Calculated results with some random noise added

* β-Ga2O3 (C2/m), Ga vacancy: approximate hybrid DFT (HSE06) (remark: the host may rearrange around v_Ga(-2); v_Ga can rearrange into a lower defect) (-3/-2) thermodynamic transition level above the valence band edge 2.42 eV